Machine-learning estimates, not calculations

surrogate r2SCAN gives migration of interstitial Be in BAs in F-43m (zinc-blende, charge +2) a diffusion barrier of 1.14 eV.
ML-predicted r2SCAN predicts that Zr on interstitial sites in charge state +2 in orthorhombic YF3 has a migration barrier of 1.68 eV.